TiCaTeO6 [P312], niobium substituting for tellurium, growth conditions most conducive to defect formation | ML-r²SCAN with HSE06 band edges (remark: further charges may be stable) | formation energy for EF in the middle of the band gap: 1.86 eV
ZnGeO3 [R3c], lithium substituting for zinc, growth conditions most conducive to defect formation | ML-r²SCAN with HSE06 band edges (remark: further charges may be stable) | formation energy for EF in the middle of the band gap: 0.63 eV
BaMgO2 [Cmcm], N on O's site, in the growth that favours it most | ML-r²SCAN with HSE06 band edges (remark: further charges may be stable) | formation energy for EF in the middle of the band gap: 1.28 eV
Li5ReN4 [Pmma], interstitial Ag, in the growth that favours it most | ML-r²SCAN with HSE06 band edges (remark: further charges may be stable) | formation energy for EF in the middle of the band gap: 3.29 eV